{"compound": "trigonal YBi2(BO3)3", "space_group": "P-3c1", "system": "neutral vacant oxygen site", "method": "ML-r2SCAN meta-GGA", "total magnetic moment difference (cell with one vacancy minus perfect cell) [μ_B]": 0.002}
{"compound": "HfZr4C5", "space_group": "I4/mmm", "system": "neutral Hf vacancy", "method": "ML-DFT (PBEsol)", "total magnetic moment difference (cell with one vacancy minus perfect cell) [μ_B]": 0.004}
{"compound": "hexagonal Tc4CN", "space_group": "P-6m2", "system": "neutral vacant nitrogen site", "method": "ML-r2SCAN meta-GGA", "total magnetic moment difference (cell with one vacancy minus perfect cell) [μ_B]": -0.004}
{"compound": "Ta6Mo5Mn", "space_group": "Immm", "system": "neutral Ta vacancy", "method": "ML-r2SCAN meta-GGA", "total magnetic moment difference (cell with one vacancy minus perfect cell) [μ_B]": 0.123}
{"compound": "triclinic Ta2GaAg7Te8S2", "space_group": "P-1", "system": "neutral vacant silver site", "method": "ML-r2SCAN meta-GGA", "total magnetic moment difference (cell with one vacancy minus perfect cell) [μ_B]": 0.000}
{"compound": "AlN", "space_group": "P3m1", "system": "neutral Al vacancy", "method": "ML-r2SCAN meta-GGA", "total magnetic moment difference (cell with one vacancy minus perfect cell) [μ_B]": 2.700}
{"compound": "AsSiSe3", "space_group": "P-31m", "system": "neutral Se vacancy", "method": "ML-r2SCAN+rVV10", "total magnetic moment difference (cell with one vacancy minus perfect cell) [μ_B]": -0.001}
{"compound": "cubic calcium monosulfide (CaS)", "space_group": "Fm-3m", "system": "neutral vacant sulfur site", "method": "ML-r2SCAN meta-GGA", "total magnetic moment difference (cell with one vacancy minus perfect cell) [μ_B]": 0.003}